A fitted model's guesses for materials that may not exist (not calculations)

ML-DFT-r2SCAN predicts that the triclinic O12Si3W2(0 0 1) surface in #1 has an E_vac − E_VBM of 8.60 eV.

ML-r2SCAN+rVV10 gives the monoclinic Ga2P5(2 0 -1) surface in #12 an E_vac − E_VBM of 5.05 eV.

ML-r2SCAN+rVV10 predicts that the hexagonal Ge4S5(10-11) surface in #183 has an E_vac − E_VBM of 5.44 eV.

ML-DFT-r2SCAN predicts that the tetragonal B4GeSe4(1 1 0) surface in #82 has an E_vac − E_VBM of 5.27 eV.